ML estimates for possibly hypothetical materials (not calculations):

We ran ML-r2SCAN on the (100) surface of Ag2AlBTe4 (I-4) and found that its surface energy is 0.45 J/m².

We ran ML-HSE06+SOC on the junction between HgCdS (43.75% Hg) and magnesium selenide, (001) orientation, at the in-plane lattice constant of In0.25Ga0.75As (remark: this method failed a lab check) and found that its hole barrier from the first layer into the second is 0.52 eV.

We ran ML-HSE06 on a N-for-Se substitution in ordered Cd0.5Zn0.5Se (P-4m2, tetragonal) (remark: further charges may be stable) and found that its transition level above valence band (0/-1) is 0.11 eV.

We ran an ML model of the study of a defect (r2SCAN+rVV10, against HSE06's band edges, with one trapped carrier's self-interaction removed) on a K-for-Ca substitution in CaGeF6 (R-3, rhombohedral) (remark: further charges may be stable) and found that its defect's formation energy in mid-gap, under the growth that favours it is -0.47 eV.